Estimates, from a fitted model

compound | ML-estimated formation enthalpy [eV/atom]
SbBrO (space group Pnma), -1.12
Yb5P3, -1.32
PbS2, -0.36
LaYbV2O8, -3.18
Mn2Nd2O7, -2.88
Sm2Mn3S9, -1.30
AuSbS2, -0.18
P2S3, -0.25
PtI2, -0.16
SHg3, -0.10
Nb2Co6.9Ni0.1 (space group C2/m), -0.16
FeSe0.5778S0.3852, -0.44
SbF5, -2.26
SbB3S6, -0.43
Zr3Ni4Ge4, -0.78
Cu2SiO4, -1.79
Dy2W2O7, -2.91
BrF8Nb (space group Pcca), -2.23
K3InAgBr7, -1.43
TiB4O8, -2.76
RbBiF4, -2.61
Rh3Sn4, -0.50
Ti0.9Sc0.1H1.5, -0.50
Ba3As2H44O30 (space group P-1), -1.30
Ti2SnO6, -2.82
RbAlS2, -1.57
IrRe, -0.29
NaTbS4, -1.41
NiH3, 0.08
CuVO5H3, -1.46
TbTiCo2BS7, -1.15
GaW3, -0.03